Compound & Theory & Remark & Young's modulus E [GPa] \\
\hline
amorphous ZnWSnOx (Zn:W:Sn = 68:19:13) & ML-r2SCAN+rVV10 & a learned potential made the glass & 82 \\
amorphous Ge–Si–As–Se (15 at.% Ge, 14 at.% Si, 12 at.% As and 59 at.% Se) & ML-r2SCAN+rVV10 & a learned potential made the glass & 16.1 \\
amorphous Si46Sr33P21 oxide & ML-r2SCAN+rVV10 & a learned potential made the glass & 55 \\
amorphous W38N33Zr29 & ML-r²SCAN & a learned potential made the glass; the modulus is about 15% above a fully relaxed glass's & 205 \\
amorphous Ca–W–Co (49 at.% Ca, 44 at.% W and 7 at.% Co) & ML-r²SCAN & a learned potential made the glass; the modulus is about 15% above a fully relaxed glass's & 36.7 \\
amorphous Zr–As–Te (6 at.% Zr, 37 at.% As and 57 at.% Te) & ML-r2SCAN+rVV10 & a learned potential made the glass & 20.5 \\
amorphous SiBAlOx (Si:B:Al = 88:9:3) & ML-r2SCAN+rVV10 & a learned potential made the glass & 62 \\
amorphous Zr–Ir–Si–B (63 at.% Zr, 13 at.% Ir, 6 at.% Si and 18 at.% B) & ML-r²SCAN & a learned potential made the glass; the modulus is about 15% above a fully relaxed glass's & 108 \\
amorphous Se47In22Ca5S26 & ML-r2SCAN+rVV10 & a learned potential made the glass & 27.3 \\
amorphous Si84Hf16 oxide & ML-r2SCAN+rVV10 & a learned potential made the glass & 69 \\
amorphous Si:H (21 at.% H, ρ = 2.258 g/cm³) & ML-r2SCAN+rVV10 & a learned potential made the glass & 98 \\
amorphous Zr–B–H (23 at.% Zr, 63 at.% B and 14 at.% H, ρ = 2.037 g/cm³) & ML-r2SCAN+rVV10 & a learned potential made the glass & 202 \\